Q: What does an ML model of the study of a defect (r²SCAN+rVV10, against HSE06's band edges) give for a Hᵢ center in ReTe₂ in P1̄ (remark: further charges may be stable)?
A: The defect formation energy (DFE) with E_F at the center of the band gap, under defect-favoring growth conditions is 1.5 eV.

Task: estimate the ML-r²SCAN+rVV10 with HSE06 band edges result for a Ge_Se center in MoSeS in P3̄m1 (optimal growth conditions for forming the defect) (remark: further charges may be stable).
Answer: defect formation energy with E_F halfway between the VBM and CBM 1.3 eV

Task: estimate the ML model of the study of a defect (r²SCAN+rVV10, against HSE06's band edges) result for a Ge_P center in TlP in F4̄3m (remark: further charges may be stable).
Answer: defect formation energy (DFE) with E_F at the center of the band gap, under defect-favoring growth conditions 0.7 eV

Task: estimate the ML-r²SCAN with HSE06 band edges result for a Pd_Sb center in NbFeSb half-Heusler (optimal growth conditions for forming the defect) (remark: further charges may be stable).
Answer: defect formation energy with E_F halfway between the VBM and CBM 4.0 eV

Task: estimate the ML-r²SCAN with HSE06 band edges result for a V_Ag center in AgNaCdSiS₄ in I4̄ (optimal growth conditions for forming the defect) (remark: further charges may be stable).
Answer: defect formation energy with E_F halfway between the VBM and CBM 0.1 eV

Task: estimate the ML-r²SCAN with HSE06 band edges result for Mn on La's site in SrLa2Al2O7 in I4/mmm (in the growth that favours it most) (remark: further charges may be stable).
Answer: defect formation energy with E_F halfway between the VBM and CBM 1.9 eV

Q: What does ML-r²SCAN+rVV10 with HSE06 band edges give for a Te_Zr center in CaAc₂ZrTe₆ in P2₁/c (optimal growth conditions for forming the defect) (remark: further charges may be stable)?
A: The defect formation energy with E_F halfway between the VBM and CBM is 1.6 eV.

Task: estimate the ML-r²SCAN with HSE06 band edges result for a P_S center in Ag₂Ga₂Se₃S in C2 (optimal growth conditions for forming the defect) (remark: further charges may be stable).
Answer: defect formation energy with E_F halfway between the VBM and CBM 0.9 eV

Q: What does ML-r²SCAN+rVV10 with HSE06 band edges give for a Zn_Sr center in SrZn₂Se₃ in Cc (optimal growth conditions for forming the defect) (remark: further charges may be stable)?
A: The defect formation energy with E_F halfway between the VBM and CBM is 0.9 eV.

Task: estimate the ML-r²SCAN with HSE06 band edges result for a Tl_Pb center in NaPbB₅O₉ in P2₁/c (optimal growth conditions for forming the defect) (remark: further charges may be stable).
Answer: defect formation energy with E_F halfway between the VBM and CBM 0.2 eV

Task: estimate the ML-r²SCAN with HSE06 band edges result for a Se_Si center in Na₂SiSe₃ in Cmc2₁ (optimal growth conditions for forming the defect) (remark: further charges may be stable).
Answer: defect formation energy with E_F halfway between the VBM and CBM 1.2 eV

Q: What does an ML model of the study of a defect (r²SCAN, against HSE06's band edges) give for Pm on Ag's site in Ag2CdSiS4 in I-42m (remark: further charges may be stable)?
A: The defect formation energy (DFE) with E_F at the center of the band gap, under defect-favoring growth conditions is 2.2 eV.